Surrogate-model predictions for materials that may not exist:

With ML-r2SCAN+rVV10, we obtain for a dilute Ag impurity in carbon [P6₃/mmc, no. 194] an enthalpy of solution from the pure element of 7.61 eV.
Calculations on C₁₀H₂₂Br₂N₂O₄ [C2/c, no. 15] with ML-r2SCAN+rVV10 yield an estimated energy gap of 5.09 eV.
Calculations on Sr₈LaSc₃Cu₁₆Ge₁₂ [P6/mmm, no. 191] with ML-r2SCAN yield a plasma energy of 2.75 eV.
Calculations on interstitial H in AgInP2Se6 [P-31c] (in the growth that favours it most) with ML-r2SCAN+rVV10 with HSE06 band edges (remark: further charges may be stable) yield a formation energy ΔEf with the Fermi level at the center of the bandgap of 1.30 eV.